Surrogate-model predictions for materials that may not exist (not first-principles results):

- LaGdV2In2O2 (Aem2, #39): ML-r²SCAN (remark: without LO-TO splitting) highest-frequency Γ mode without LO–TO splitting 433 cm^-1
- Ba3AlP3 (Cmce, #64): ML-r²SCAN+rVV10 (remark: without LO-TO splitting) highest-frequency Γ mode without LO–TO splitting 404 cm^-1
- Sc2AlN3 (Cmc21, #36): ML-r²SCAN (remark: without LO-TO splitting) highest-frequency Γ mode without LO–TO splitting 740 cm^-1
- Cu2NiGeS4 (I-42m): ML-r²SCAN (remark: without LO-TO splitting) highest-frequency Γ mode without LO–TO splitting 372 cm^-1
- Cr3TiN (Imm2, #44): ML-r²SCAN (remark: without LO-TO splitting) highest-frequency Γ mode without LO–TO splitting 644 cm^-1
- Rb2SrP4O12 (C2/m): ML-PBE0 (remark: without LO-TO splitting) highest-frequency Γ mode without LO–TO splitting 1316 cm^-1
- RbIn3Sb2Te2 (P-4m2, #115): ML-HSEsol (remark: without LO-TO splitting) highest-frequency Γ mode without LO–TO splitting 188 cm^-1
- Sr2Mg2NiPt3Se8 (P2, #3): ML-r²SCAN+rVV10 (remark: without LO-TO splitting) highest-frequency Γ mode without LO–TO splitting 308 cm^-1
- Sr3(AsO4)F3 (R3, #146): ML-r²SCAN (remark: without LO-TO splitting) highest-frequency Γ mode without LO–TO splitting 788 cm^-1
- LaMgCuP2 (P3m1, #156): ML-r²SCAN (remark: without LO-TO splitting) highest-frequency Γ mode without LO–TO splitting 348 cm^-1
- ReSi3O8 (Immm): ML-r²SCANh (remark: without LO-TO splitting) highest-frequency Γ mode without LO–TO splitting 1001 cm^-1
- Sr2H2O (Ibam, #72): ML-HSEsol (remark: without LO-TO splitting) highest-frequency Γ mode without LO–TO splitting 987 cm^-1
- CsB3Se5 (P212121, #19): ML-r²SCAN+rVV10 (remark: without LO-TO splitting) highest-frequency Γ mode without LO–TO splitting 835 cm^-1
- ScSbAsP3 (C2/m, #12): ML-r²SCAN (remark: without LO-TO splitting) highest-frequency Γ mode without LO–TO splitting 416 cm^-1
- MgAsP (Pna21, #33): ML-r²SCANh (remark: without LO-TO splitting) highest-frequency Γ mode without LO–TO splitting 409 cm^-1
- CsMnF3 (P63/mmc): ML-r²SCAN+U (remark: without LO-TO splitting) highest-frequency Γ mode without LO–TO splitting 447 cm^-1